Estimates for ideal, clean interfaces

Au(001) on WO2(100) (tugarinovite structure) by estimated r²SCAN+rVV10 (remark: this method has passed no lab check, and failed one on pairs that react) -> work of separation 1.46 J/m²
film of orthorhombic PtSi(100) on tetragonal SrHCl(001) by estimated r²SCAN+rVV10 (remark: this method failed a lab check: work of separation) -> work of separation 0.36 J/m²
Au(111) on NaTaO3(120) (orthorhombic perovskite structure) by estimated r²SCAN+rVV10 (remark: this method failed a lab check: a work of adhesion's change between two substrates) -> work of separation 0.54 J/m²
film of cubic TbZn(111) on tetragonal Ni3P(101) by estimated r²SCAN+rVV10 -> work of separation 3.47 J/m²
Fd-3m ScNi2(110) on Pm-3m MgPd(110) by estimated r²SCAN+rVV10 -> work of separation 3.02 J/m²
film of hexagonal Nb3Te4(10-10) on tetragonal Pd4S(100) by estimated r²SCAN+rVV10 -> work of separation 2.2 J/m²
film of hexagonal Zn(0001) on tetragonal InBi(102) by estimated r²SCAN+rVV10 -> work of separation 0.68 J/m²
film of rhombohedral HgIn(10-14) on tetragonal Ni3P(100) by estimated r²SCAN+rVV10 -> work of separation 2.21 J/m²